Compound & Space group & Case & Method & Remark & Result \\
\hline
Sr0.5Ca0.5SnO3/PbTiO3 on AgNbO3(001) & - & - & an ML model of a dielectric-dependent hybrid + SOC & this method failed a lab check & ΔE$_{v}$ (Sr$_{0.5}$Ca$_{0.5}$SnO$_{3}$ relative to PbTiO$_{3}$) -1.9 eV \\
rhombohedral AlCuO$_{4}$Rh$_{2}$ (0001) & R-3m, rhombohedral & from the bulk band edges & ML-HSE06 hybrid DFT & - & VBM depth below vacuum 5.5 eV \\
trigonal As$_{8}$GeMg$_{4}$Si$_{3}$ & P312, trigonal & - & ML-r2SCAN meta-GGA & without LO-TO splitting & maximum zone-center phonon frequency (no LO-TO splitting) 417 cm^-1 \\
BiMnIn2S6 & P-1 & - & ML-G0W0 with spin-orbit coupling & - & predicted bandgap 1.0 eV \\